Predictions of a model fitted to DFT.

Ga3InO6 [R-3, #148] by ML-r2SCANh => estimated band gap Eg 3.72 eV